{"compound": "trigonal Li2HfN2(01-11) surface", "space_group": "#164", "method": "ML-r2SCAN+rVV10", "surface formation energy [J/m^2]": 1.2}